Predictions of a model fitted to DFT for real and hypothetical materials.

compound, functional, remark, n-SBH [eV]
BaS(100) with an Os(10-10) overlayer, ML-r²SCAN+rVV10 with HSE06 band edges, this method failed a lab check, 0.5
GaP(110) with a HgIn(01-12) overlayer, ML-r²SCAN+rVV10 with HSE06 band edges, this method failed a lab check, 1.4
SiO2(101) [I-42d] with a Ti(0001) overlayer, ML-r²SCAN+rVV10 with HSE06 band edges, this method failed a lab check, 2.4
Fm-3m Ag(110) on I4/mmm Ba2ZnN2(001), ML-r²SCAN+rVV10 with HSE06 band edges, this method failed a lab check, 0.6
Im-3m Cr(100) on P-3m1 Nd2O2S(0001), ML-r²SCAN+rVV10 with HSE06 band edges, this method failed a lab check; 4f levels left out, 0.8
BeSe(110) with a LuPd(100) overlayer, ML-r²SCAN+rVV10 with HSE06 band edges, this method failed a lab check, 1.2
CuBSe2(101) with a MgAu(110) overlayer, ML-r²SCAN+rVV10 with HSE06 band edges, this method failed a lab check, 1.6
PbTi3O7(101) with a Fe(110) overlayer, ML-r²SCAN+rVV10 with HSE06 band edges, this method failed a lab check, 0.6